Surrogate-model predictions

When the Coᵢ-In_Be associate in wurtzite beryllium oxide is calculated with ML-hybrid DFT (HSE06), the pairing energy for In_Be⁺¹ + Coᵢ⁺¹ -> (In_Be-Coᵢ)⁺² (positive = bound) is -0.66 eV.